Estimates, from a fitted model

Columns: ML-estimated enthalpy of formation ΔH_f [eV/at.]; ML-estimated volume per atom [Å³ per atom]; ML-estimated modulus of rigidity [gigapascals]
Ag3SeI (Im-3m, No. 229) is -0.18 24.4 12.0
Ca0.9Pr0.1Si2 is -0.41 21.3 38.1
ScKO4 (I41/a, No. 88) is -2.06 14.09 24.3
AlK3H6 is -0.32 15.42 14.8
RhCdBr5 is -0.75 28.4 10.0
CrK3S3 is -1.24 27.6 11.0
NiH6SO7 is -1.24 8.62 23.7
MgSnO3 is -2.44 11.13 87
Cd2MgS3 is -1.06 24.0 17.9
Cd2N6 is 0.53 14.73 15.5
Si6Ag is 0.05 18.86 44.4
Ir3In7 is -0.28 20.3 52
Ni2GaN is -0.29 10.67 68
Bi4ZnMn2Te9 is -0.30 31.0 18.3
PbMn (P63/mmc, No. 194) is 0.04 21.3 26.1
AgNdCs2Cl6 is -2.18 31.5 10.6